Formula  Symmetry  Functional  mh* (DOS) [m0]
NaCa3BiO6  R-3c  ML-r²SCAN  7.3
YSF  Fddd  ML-r²SCAN  1.74
Gd14Mg15Ni2O39  Pm  ML-r2SCAN+U  4.3
TiIn2Ni7Te14O54  Ccce  ML-r²SCAN  6.6